Machine-learning estimates for possibly hypothetical materials (not simulated directly)

Calculations on Cs3GaTe3 in No. 14 with ML-r²SCAN+rVV10 yield an isochoric specific heat at 298 K of 0.20 J/(g K). With ML-r²SCAN+rVV10, we obtain for La3Co3Ni4RhO in No. 12 an isochoric specific heat at 298 K of 0.30 J/(g K). Calculations on CaY2Te4 in No. 10 with ML-r²SCAN yield an isochoric specific heat at 298 K of 0.23 J/(g K). With ML-r²SCAN+rVV10, we obtain for BaSnSeTe in No. 62 an isochoric specific heat at 298 K of 0.21 J/(g K). Calculations on NF3 (nitrogen(III) fluoride) in No. 147 with ML-r²SCAN yield an isochoric specific heat at 298 K of 1.1 J/(g K). With ML-r²SCAN+U, we obtain for CoSnO2 in No. 166 an isochoric specific heat at 298 K of 0.39 J/(g K). With ML-r²SCAN+U, we obtain for Fe3S2F4 in No. 136 an isochoric specific heat at 298 K of 0.64 J/(g K). Calculations on CaSi6 in No. 63 with ML-r²SCAN yield an isochoric specific heat at 298 K of 0.72 J/(g K). Calculations on LaHg in No. 221 with ML-r²SCAN yield an isochoric specific heat at 298 K of 0.14 J/(g K). Calculations on TmCoH3 in No. 63 with ML-r²SCAN yield an isochoric specific heat at 298 K of 0.28 J/(g K). Calculations on Ca2RhCuN in No. 123 with ML-r²SCAN yield an isochoric specific heat at 298 K of 0.43 J/(g K). Calculations on Cs2SrF4 in I4/mmm with ML-r²SCAN yield an isochoric specific heat at 298 K of 0.39 J/(g K). With ML-r²SCAN, we obtain for GaF3 (gallium trifluoride) in No. 63 an isochoric specific heat at 298 K of 0.65 J/(g K). With ML-r²SCAN, we obtain for Sr6Ru2ON6 in R-3 an isochoric specific heat at 298 K of 0.39 J/(g K). Calculations on HfSnO4 in No. 119 with ML-r²SCAN+U yield an isochoric specific heat at 298 K of 0.32 J/(g K). With ML-r²SCAN, we obtain for LiVO2(PtO3) in No. 19 an isochoric specific heat at 298 K of 0.43 J/(g K). Calculations on Ti2Cr5In4Pd5 in No. 123 with ML-r²SCAN yield an isochoric specific heat at 298 K of 0.28 J/(g K). Calculations on BaCa3Ti3GeO12 in No. 70 with ML-r²SCAN yield an isochoric specific heat at 298 K of 0.59 J/(g K). With ML-r²SCAN, we obtain for EuB2O4Br in P4/mmm an isochoric specific heat at 298 K of 0.40 J/(g K). Calculations on KSc3Se4 in No. 166 with ML-r²SCAN+rVV10 yield an isochoric specific heat at 298 K of 0.39 J/(g K). Calculations on MnZrTiO6 in No. 102 with ML-r²SCAN+U yield an isochoric specific heat at 298 K of 0.57 J/(g K). With ML-r²SCAN+rVV10, we obtain for Ac3YAlGa3Se8 in No. 160 an isochoric specific heat at 298 K of 0.24 J/(g K). With ML-r²SCAN+rVV10, we obtain for Be3InSe4Br in No. 140 an isochoric specific heat at 298 K of 0.36 J/(g K). Calculations on Mg4Pd3Sn8 in No. 115 with ML-r²SCAN yield an isochoric specific heat at 298 K of 0.27 J/(g K).